# A fitted model's guesses for real and hypothetical materials

Calculations on Cs4KCuO3 (Immm) with ML-r²SCANh yield an electronic contribution to the dielectric constant of 3.26.
Calculations on Be2Si2C3 (I-4m2) with ML-r2SCAN yield a high-frequency dielectric constant ε_∞ (r2SCAN) of 7.01.
Calculations on BAs3CS2 (#2) with ML-r²SCAN and r²SCAN+rVV10 yield an electronic contribution to the dielectric constant of 7.19.
Calculations on CaMg(TeO3)2 (#62) with ML-r2SCAN yield a high-frequency dielectric constant ε_∞ (r2SCAN) of 3.57.
Calculations on MnS2 (P-3m1) with ML-HSE06 yield an electronic contribution to the dielectric constant of 13.8.
Calculations on CaAc2Se4 (I-42d) with ML-HSE06 yield an electronic contribution to the dielectric constant of 6.75.
With ML-r2SCAN, we obtain for K2MgNp3O12 (#12) an electronic contribution to the dielectric constant of 3.94.
With ML-r2SCAN, we obtain for NaErTi2O6 (#31) an electronic contribution to the dielectric constant of 5.53.
With ML-r²SCAN and r²SCAN+rVV10, we obtain for NiNb3F18 (#148) an electronic contribution to the dielectric constant of 2.67.
With ML-HSE06, on the structure from r²SCAN+U, we obtain for Ni2CoSbO6 (#1) an electronic contribution to the dielectric constant of 5.21.
With ML-r²SCAN+U and HSE06, we obtain for Zr8O15 (#2) an electronic contribution to the dielectric constant of 5.27.
Calculations on GaAsOSe3 (#1) with ML-HSE06 yield an electronic contribution to the dielectric constant of 5.70.
Calculations on Lu4Si3O12 (#2) with ML-r2SCAN yield an electronic contribution to the dielectric constant of 3.38.
With ML-r2SCAN, we obtain for Ca5Sb2O2 (#123) a high-frequency dielectric constant ε_∞ (r2SCAN) of 7.18.
Calculations on SrMg8Cd7O16 (#2) with ML-r2SCAN yield an electronic contribution to the dielectric constant of 4.12.
With ML-PBEsol+U, we obtain for Ba3Ru2O9 (#15) an electronic contribution to the dielectric constant of 6.39.
Calculations on SrAuF6 (#12) with ML-HSE06 yield an electronic contribution to the dielectric constant of 2.95.
Calculations on Ba2UO2N2 (I4/mmm) with ML-r2SCAN yield an electronic contribution to the dielectric constant of 6.57.
With ML-HSE06, we obtain for LiGdO2 (#84) an electronic contribution to the dielectric constant of 3.60.
With ML-HSE06, on the structure from r²SCAN, we obtain for CsGaSiTeS3 (#15) a HSE06 electronic dielectric constant of 3.98.
Calculations on In3BP4 (#9) with ML-r²SCAN and r²SCAN+rVV10 yield an electronic contribution to the dielectric constant of 10.3.
With ML-HSE06, we obtain for Rh7AlO12 (#2) an electronic contribution to the dielectric constant of 8.0.
Calculations on HgGa2S2 (#156) with ML-r²SCAN and r²SCAN+rVV10 yield an electronic contribution to the dielectric constant of 7.53.
With ML-r2SCAN, we obtain for Sr2Gd3Hf2BiO13 (P4mm) an electronic contribution to the dielectric constant of 4.45.